Predictions of a model fitted to DFT for possibly hypothetical materials (not simulated directly):

We ran ML-DFT-r2SCAN on V2O5 in C2/m and found that its electronic dielectric permittivity εel (r2SCAN meta-GGA) is 5.16.